These notes report only estimates from a machine-learned model of what the named methods would give, not calculations or measurements. Some random noise has been added.

According to ML-estimated HSE06, the complex binding energy (sum of the two neutral formation energies minus that of the neutral pair) for Nb at an interstitial site adjacent to a single Ti atom replacing Zr in zircon, ZrSiO4 equals 2.2 eV.
ML-estimated r2SCAN | one vanadium atom in an interstitial position at the Si(001) face beneath a layer of CoAl (remark: an idealized interface) | segregation energy per dopant atom | -1.83 eV
For one Nb atom in an interstitial position bound to a single Mg3V defect in Si, ML-estimated HSE06 gives the interstitial detachment energy (cost of moving the added interstitial far from the cluster, all species neutral) as 1.7 eV.
In the ML-estimated r2SCAN description of a substitutional B atom in the interfacial region of TiB/Si(110) (remark: an idealized interface), the interface segregation energy (lowest-energy interface site minus semiconductor bulk site) is about -1.6 eV.
The value we adopt for the ML-estimated r2SCAN segregation energy (best interface site versus semiconductor bulk, negative values favour pile-up) of interstitial Au at the boundary between SiGe(110) and a film of Lu (remark: an idealized interface) is -3.3 eV.
For an interstitial Zn atom immediately neighbouring a single F interstitial in BAs (F-43m), the ML-estimated HSE06 defect-pair binding energy (all species neutral, positive for attraction) is 1.31 eV.
Next is the Ru(0001)/rhombohedral perovskite-type LaAlO3(10-14) boundary decorated with Mn impurities at 1.2e15 cm⁻² (remark: not checked against measurements), where ML-estimated r2SCAN puts the work of separation (relaxed, with the impurity staying on whichever surface gives the lower energy) at about 2.00 J/m².
In the ML-estimated HSE06 description of the B adatom adjacent to F on the Mo sublattice in monolayer MoTe2, the neutral-pair binding energy is 2.2 eV.
For a vacancy decorated with four S on adjacent substitutional sites in silicon after capturing the Mn interstitial, the incremental binding energy (separate cluster and interstitial minus the combined complex, all neutral) expected from ML-estimated HSE06 is 0.9 eV.
Our ML-estimated HSE06 estimate of the association energy (energy released on pairing, with all species neutral) for the 1NN complex of one Mn atom in place of a host Ge atom with one Ta atom in an interstitial position in Ge (Fd-3m) is 2.7 eV.
The ML-estimated r2SCAN+rVV10 data give the work of separation for rock salt-type NbN(110) coated with W(110), with 9.7 atoms/nm² of O at the boundary (remark: this method has passed no lab check, and failed one on pairs that react) as 1.5 J/m2.
The ML-estimated r2SCAN segregation energy (dopant energy at the best interface site minus that inside the semiconductor) for amorphous Al2Hf2O7 on Si(001) with the C interstitial at the interface (remark: an idealized interface; a learned potential made the glass) is about -0.2 eV.
In this work, the relaxed separation work for Ga(010) bonded to VN(110) (rock salt structure) with 4.2e14 atoms/cm² of S in between (remark: not checked against measurements) at the ML-estimated r2SCAN level is 1.25 J/m².
This section concerns the Mo-on-Cd substitution and substitutional Be on the Cd site in adjacent positions in the zinc-blende CdTe lattice, whose pair binding strength (energy by which the neutral pair lies below its separate neutral constituents) in ML-estimated HSE06 is 0.2 eV.
